1. Ca2TbAu2As4 (C2/m), neutral terbium vacancy defect, Tb-rich regime: ML-LDA energy of formation 5.71 eV